Calculated results with some random noise added

1. polar orthorhombic hafnium(IV) oxide (#29), Mg_Hf–La_Hf pair: approximate HSE06 hybrid DFT transition level above valence band (-1/-3) 1.73 eV